Rough figures, taken from calculations and perturbed at random

Within approximate r²SCAN, Ti hopping between interstitial positions in polar orthorhombic HfO₂ (2+ charge state, unpaired electrons: 2) (remark: r2SCAN's barrier changed by +0.40 eV from the smaller supercell to the larger, so it may not be converged in the cell's size; If the spin changes on the way, to 0 unpaired electrons, the barrier in r2SCAN could be as low as 2.57 eV) is found to have a migration barrier (along [0 0 1]) of 2.33 eV.
The Al_{Y}–Al_{Y} pair in cubic Y₂O₃ in No. 206 was studied in approximate HSE06 (remark: the host may rearrange around Al_Y–Al_Y(+2)), where its binding energy (positive if they attract) (Al_Y(+1) + Al_Y(+1) → Al_Y–Al_Y(+2)) equals 0.45 eV.
Within approximate r²SCAN, Mn migration by the interstitial mechanism in Al2O3 in C2/m (θ-phase, charge 0, unpaired electrons: 3) is found to have a migration barrier (along [0 1 0]) of 0.26 eV.
Within approximate r²SCAN, N migration by the vacancy mechanism in TiO2 in I41/amd (anatase, on O's site, paired with a vacancy of O, charge +1) (remark: The lowest form's or the saddle's largest moves, in the smaller cell and then in HSE06, add up to over 0.8 Å, so HSE06's value is less sure) is found to have a migration barrier (along [0 1 0]) of 2.07 eV.
Within approximate HSE06, the Si_{Ge}–Si_{Ge} pair in Ge-I is found to have a binding energy (positive if they attract) (Si_Ge(0) + Si_Ge(0) → Si_Ge–Si_Ge(0)) of 0.14 eV.
Zn on Ga's site in InGaZnO4 in P2/m (an ordered alloy) was studied in approximate HSE06, where its transition level above valence band (+1/0) equals -0.59 eV.
Within approximate HSE06, Zr hopping between interstitial positions in orthorhombic YF₃ (4+ charge state) (remark: The lowest form's or the saddle's largest moves, in the smaller cell and then in HSE06, add up to over 0.8 Å, so HSE06's value is less sure) is found to have a migration barrier (along [0 1 0]) of 1.99 eV.
The Li_{Ga}–Fe_{Ga} pair in wurtzite GaN was studied in approximate HSE06, where its binding energy (positive if they attract) (Fe_Ga(0) + Li_Ga(+1) → Fe_Ga–Li_Ga(+1)) equals 0.47 eV.
Cl on O's site in monoclinic ZrO2 in P21/c was studied in approximate HSE06, where its transition level above valence band (0/-1) equals 4.49 eV.
He hopping between interstitial positions in α-quartz SiO₂ (neutral charge state) was studied in approximate r²SCAN, where its migration barrier (along [0 0 1]) equals 0.18 eV.
The V_{O}–Y_{Zr} pair in monoclinic ordered Hf₀.₅Zr₀.₅O₂ in No. 7 (alloy with ordered site occupancy) was studied in approximate HSE06, where its transition level above valence band (0/-1) equals 4.63 eV.
Within approximate HSE06, the Hᵢ–O_{N} pair in cubic BN in No. 216 is found to have a binding energy (positive if they attract) (Fermi level at the conduction band's bottom) of 1.66 eV.
Ru hopping between interstitial positions in hexagonal La₂O₃ (1+ charge state, unpaired electrons: 1) was studied in approximate r²SCAN, where its migration barrier (within the (0 0 1) plane) equals 2.07 eV.
The V_{C}–P_{Si} pair in 4H-SiC was studied in approximate HSE06, where its binding energy (positive if they attract) (Fermi level at the conduction band's bottom) equals 2.11 eV.
The V_{N}–B_{Si} pair in beta-Si₃N₄ in No. 176 was studied in approximate HSE06, where its binding energy (positive if they attract) (B_Si(-1) + v_N(+3) → B_Si–v_N(+2)) equals 4.13 eV.
Within approximate HSE06, the Zn_{Al}–Be_{Al} pair in wurtzite AlN in No. 186 is found to have a transition level above valence band (+1/0) of -0.63 eV.
Within approximate HSE06, P on In's site next to Sn on In's site in zinc-blende InP in F-43m is found to have a transition level below conduction band (+2/+1) of 0.66 eV.
Within approximate HSE06, Al on Si's site next to As on Si's site in diamond cubic Si in Fd-3m is found to have a binding energy (positive if they attract) (Al_Si(-1) + As_Si(+1) → Al_Si–As_Si(0)) of 0.74 eV.
Within approximate HSE06, La hopping between interstitial positions in wurtzite BeO (3+ charge state) is found to have a migration barrier (in all three dimensions) of 2.59 eV.
Within approximate HSE06, V_{As} in zinc-blende AlAs is found to have a transition level above valence band (+3/+1) of 0.08 eV.
The Zn_{Ga}–Si_{Ga} pair in monoclinic Ga₂O₃ was studied in approximate HSE06, where its binding energy (positive if they attract) (Fermi level at mid-gap) equals 0.36 eV.
Within approximate HSE06, the N_{Se}–Mo_{W} pair in 2H-WSe₂ is found to have a transition level above valence band (0/-1) of 0.41 eV.
The In_{Zn}–Ga_{Zn} pair in wurtzite ZnO was studied in approximate HSE06, where its binding energy (positive if they attract) (between neutral defects) equals -1.01 eV.
Mn hopping between interstitial positions in zircon-type HfSiO₄ (neutral charge state, unpaired electrons: 3) was studied in approximate r²SCAN, where its migration barrier (along [0 0 1]) equals 0.28 eV.